Estimates, from a fitted model

Columns: ML-estimated bandgap [eV]; ML-estimated total thermal conductivity [W/(cm K)]; ML-estimated formation enthalpy [eV/atom]; ML-estimated low-frequency dielectric constant; ML-estimated rigidity modulus [GPa]
EuYAgS<sub>2.7</sub>O<sub>0.3</sub>: 2.0, 0.0112, -1.99, 15.2, 31.3
Mg1.17Ni0.83SiO4: 5.0, 0.051, -2.74, 7.7, 89
CeFTe: 1.7, 0.0212, -2.94, 16.0, 33.9
In<sub>2</sub>FeS<sub>2.9</sub>Se<sub>1.1</sub>: 1.3, 0.0202, -0.67, 11.6, 19.5
Rb<sub>2</sub>ZrI<sub>6</sub> (P4/mnc, #128): 2.2, 0.00491, -1.40, 8.5, 6.2
K<sub>2</sub>CoS<sub>2</sub>: 2.2, 0.0197, -1.08, 7.6, 11.8
ZnSrSnS4: 2.9, 0.0119, -1.21, 9.7, 20.2
C<sub>4</sub>H<sub>19</sub>Cs<sub>19</sub>Hg<sub>7</sub>N<sub>4</sub>S<sub>19</sub>: 2.6, 0.00460, -0.65, 8.8, 6.8